Zr₁₀Mn₂₀Si₇Mo₁₂ in R-3m; ML-r²SCAN; estimated E_g 0.0 eV
Ce5Al3Br12 in R-3c; ML-r²SCAN; estimated E_g 0.7 eV
ScTiMn₃Ge in P6₃mc; ML-r²SCAN; estimated E_g 0.0 eV
RbCdSbSe₃ in P2₁/c; ML-r²SCAN+rVV10; estimated E_g 2.0 eV